Predictions of a model fitted to DFT for known or invented materials:

[ML-r2SCAN] CaAu2Sn2 [I4/mmm]: electronic density of states at the Fermi level N(E_F) = 0.346 per eV per atom
[ML-r2SCAN] NbVTc [#74]: electronic density of states at the Fermi level N(E_F) = 0.703 per eV per atom
[ML-r2SCAN] Y12Cu6Sn [#204]: electronic density of states at the Fermi level N(E_F) = 0.704 per eV per atom
[ML-r2SCAN] Mo2IrB2 [#71]: electronic density of states at the Fermi level N(E_F) = 0.466 per eV per atom
[ML-r2SCAN] Sc2CoNiGa10 [#123]: electronic density of states at the Fermi level N(E_F) = 0.278 per eV per atom
[ML-r2SCAN+U+rVV10] Fr3Mn2Br8 [#123]: electronic density of states at the Fermi level N(E_F) = 0.294 per eV per atom
[ML-r2SCAN] IrNb4S8 [#194]: electronic density of states at the Fermi level N(E_F) = 0.272 per eV per atom
[ML-r2SCAN] Ti2In [#194]: electronic density of states at the Fermi level N(E_F) = 0.702 per eV per atom
[ML-r2SCAN] Sc4MgIr [F-43m]: electronic density of states at the Fermi level N(E_F) = 1.02 per eV per atom
[ML-r2SCAN] ScFeTh2N5 [#140]: electronic density of states at the Fermi level N(E_F) = 0.213 per eV per atom
[ML-r2SCAN] YSc3Pt2 [#123]: electronic density of states at the Fermi level N(E_F) = 0.79 per eV per atom
[ML-r2SCAN] Ba2Pt12As7 [#174]: electronic density of states at the Fermi level N(E_F) = 0.592 per eV per atom
[ML-r2SCAN] Ba6IrPdRh2 [#4]: electronic density of states at the Fermi level N(E_F) = 0.579 per eV per atom
[ML-r2SCAN] HfTa2Sn [#131]: electronic density of states at the Fermi level N(E_F) = 1.16 per eV per atom
[ML-r2SCAN] Y3Au2Sn4 [C2/m]: electronic density of states at the Fermi level N(E_F) = 0.411 per eV per atom
[ML-r2SCAN] Mg5AgIn2 [#44]: electronic density of states at the Fermi level N(E_F) = 0.339 per eV per atom
[ML-r2SCAN] Y3Rh2Zn9 [#25]: electronic density of states at the Fermi level N(E_F) = 0.508 per eV per atom
[ML-r2SCAN] ordered ZrGe0.75Si0.25 [#25]: electronic density of states at the Fermi level N(E_F) = 0.233 per eV per atom
[ML-r2SCAN] Sc4TaZn3 [#123]: electronic density of states at the Fermi level N(E_F) = 0.82 per eV per atom
[ML-r2SCAN] Sr2IrRhN [#123]: electronic density of states at the Fermi level N(E_F) = 0.428 per eV per atom
[ML-r2SCAN] V6Zn7 [#166]: electronic density of states at the Fermi level N(E_F) = 0.423 per eV per atom
[ML-r2SCAN] Ba8Ga [#139]: electronic density of states at the Fermi level N(E_F) = 0.91 per eV per atom
[ML-r2SCAN] CuAu7Ga2 [I4/mmm]: electronic density of states at the Fermi level N(E_F) = 0.315 per eV per atom
[ML-r2SCAN] Hf8NiBi2 [Immm]: electronic density of states at the Fermi level N(E_F) = 0.72 per eV per atom
[ML-r2SCAN] Y3Ru2Si4 [#12]: electronic density of states at the Fermi level N(E_F) = 0.453 per eV per atom
[ML-r2SCAN] Nb6IrGa [#200]: electronic density of states at the Fermi level N(E_F) = 0.85 per eV per atom
[ML-r2SCAN] Sr6Zn2P [P21/c]: electronic density of states at the Fermi level N(E_F) = 0.608 per eV per atom
[ML-r2SCAN] LaAu4Al3 [#166]: electronic density of states at the Fermi level N(E_F) = 0.340 per eV per atom
[ML-r2SCAN] Nb12P4C3Se2 [P-62m]: electronic density of states at the Fermi level N(E_F) = 0.485 per eV per atom
[ML-r2SCAN] Ca6Zn3InCu12 [#215]: electronic density of states at the Fermi level N(E_F) = 0.431 per eV per atom
[ML-r2SCAN] Ti4V2Pd5 [#10]: electronic density of states at the Fermi level N(E_F) = 0.72 per eV per atom
[ML-r2SCAN] Ca4Pt8Bi7 [#11]: electronic density of states at the Fermi level N(E_F) = 0.451 per eV per atom